Values estimated by a neural network for materials that may not exist:

When cubic Ge(100) covered by trigonal Co₂AlSi₂(01-11) is calculated with ML-r2SCAN+rVV10 (remark: this method failed a lab check), the separation work is 2.00 J/m^2.
When rhombohedral GeTcO₃ in R-3 is calculated with ML-r2SCAN meta-GGA, the conduction-band effective mass is 4.0 m0.
We ran ML-r2SCAN with hybrid band edges on amorphous Nb2Mg2O9 on Ge (remark: a learned potential made the glass; this method failed a lab check) and found that its electron injection barrier is 1.79 eV.
We ran ML-r2SCAN+rVV10 with HSE06 band edges on W(110) on top of rutile-type GeO₂(110) and found that its electron injection barrier is 0.77 eV.
We ran ML-r2SCAN meta-GGA on Ag2HgSiSe3S in Pmn21 and found that its ε∞ (r2SCAN) is 7.96.
When Na14SnB7F37 in P1 is calculated with ML-TASK, the estimated energy band gap is 7.15 eV.
We ran ML-HSE06 with spin–orbit coupling on the InAs₁₋ₓPₓ (x = 0.5625)–InAs₁₋ₓPₓ (x = 0.1875) heterointerface, pseudomorphic on In₀.₆₂₅Al₀.₃₇₅As(001) (remark: this method failed a lab check) and found that its valence band offset Ev(InAs₀.₄₃₇₅P₀.₅₆₂₅) − Ev(InAs₀.₈₁₂₅P₀.₁₈₇₅) is -0.21 eV.
When cubic RhPd₂Al₃ in Pa-3 is calculated with ML-DFT (PBEsol), the intrinsic resistivity at 300 K is 12.0 μΩ·cm.
We ran ML-r2SCAN+rVV10 on the (112) surface of tetragonal SnCsCl₃ in P4/mbm and found that its specific surface energy is 0.18 J/m^2.
We ran ML-r2SCAN meta-GGA on tetragonal Tm₄Si₂O₇S₃ in I4₁/amd and found that its static k value is 16.9.
We ran ML-r2SCAN+rVV10 on HfRuSe4Br4 in C2/m and found that its conduction-band effective mass is 1.25 m0.
We ran ML-r2SCAN+rVV10 on Mn₀.₂₃Si₀.₂₉O₀.₁₁H₀.₃₇ glass (density 1.960 g/cm³) (remark: a learned potential made the glass) and found that its Young's modulus (Y) is 70 GPa.
When the In₀.₆₂₅Ga₀.₃₇₅As₀.₃₇₅P₀.₆₂₅–InₓAl₁₋ₓAs (x = 0.625) heterointerface, pseudomorphic on InP(001) is calculated with ML-HSE06 with spin–orbit coupling (remark: this method failed a lab check), the valence band offset Ev(In₀.₆₂₅Ga₀.₃₇₅As₀.₃₇₅P₀.₆₂₅) − Ev(In₀.₆₂₅Al₀.₃₇₅As) is -0.02 eV.
We ran ML-r2SCAN meta-GGA on the (10-1) surface of monoclinic PbLiFrO₃ in P2₁/m and found that its specific surface energy is 0.36 J/m^2.
When the (210) surface of tetragonal Sc₈O in P4₂/mnm is calculated with ML-r2SCAN meta-GGA, the specific surface energy is 1.34 J/m^2.
We ran ML-r2SCAN meta-GGA on orthorhombic Ir₅Ni in Pmmn and found that its plasma energy is 5.17 eV.
We ran ML-r2SCAN+rVV10 on tetragonal Lu₄Y₂Te₉ in I4/mmm and found that its conduction-band effective mass is 0.39 m0.
We ran ML-r2SCAN meta-GGA on tetragonal MoSrAl in P4/nmm and found that its plasma energy is 3.17 eV.
We ran ML-r2SCAN meta-GGA on Hf4Ta2Al3Fe5Ni10B6 in Pmc21 and found that its estimated energy band gap is 0.00 eV.
When tetragonal GeO₂(110) covered by trigonal BaMg₂Bi₂(0001) is calculated with ML-r2SCAN+rVV10 (remark: this method failed a lab check), the separation work is 1.10 J/m^2.
We ran ML-r2SCAN+rVV10 with HSE06 band edges on Ho on Dy's site in KDyS2 in R-3m (in the growth that favours it most) (remark: further charges may be stable) and found that its defect formation enthalpy with the Fermi energy at midgap is -0.06 eV.
When the (11-2) surface of monoclinic Hf₂Sc₂MnN₅ in C2/m is calculated with ML-RPBE, the N adsorption energy (RPBE) is 0.53 eV.
We ran ML-r2SCAN+rVV10 on orthorhombic CsS(101) covered by trigonal Sc₂C(01-11) (remark: this method failed a lab check) and found that its separation work is 1.28 J/m^2.
We ran ML-r2SCAN meta-GGA on the (001) surface of Nd6N3F2 in C2/m and found that its WF is 3.11 eV.
We ran ML-r2SCAN meta-GGA on Zn2VO3(PO4) in Cm and found that its modulus of elasticity in shear is 38.2 GPa.
We ran ML-r2SCAN meta-GGA on crystalline TaAlC2 on amorphous ZrO2 with 2 O/nm² between them (remark: a learned potential made the glass) and found that its unrelaxed Wad is 3.81 J/m^2.
When the (108) surface of orthorhombic W₃Ta₁₃ in Amm2 is calculated with ML-r2SCAN meta-GGA, the WF is 4.82 eV.
When cubic AlLiCs₂F₆ in Fm-3m is calculated with ML-r2SCAN, quasi-harmonic to first order, the r²SCAN orientation-averaged coefficient of linear thermal expansion at 300 K is 29.3 10⁻⁶/K.
When the cubic LiCl(100)/tetragonal SnO₂(110) interface is calculated with ML-r2SCAN+rVV10 with HSE06 band edges, the valence band offset Ev(LiCl) − Ev(SnO₂) is 0.46 eV.
When Hf₀.₆₃Zr₀.₃₃Si₀.₀₄O₂ glass is calculated with ML-r2SCAN+rVV10 (remark: a learned potential made the glass), the formation energy relative to the pure elements is -3.68 eV/atom.
When Pm substituting for Cd (PmCd) in cubic Cd₃MgSe₄ in P-43m (at the chemical potential limit most favorable to the defect) is calculated with ML-r2SCAN+rVV10 with HSE06 band edges (remark: further charges may be stable), the defect formation enthalpy with the Fermi energy at midgap is 0.63 eV.
We ran ML-HSEsol on tetragonal AgFe₂Zn₆AlK₂O₁₂ in I-42m and found that its static k value is 9.8.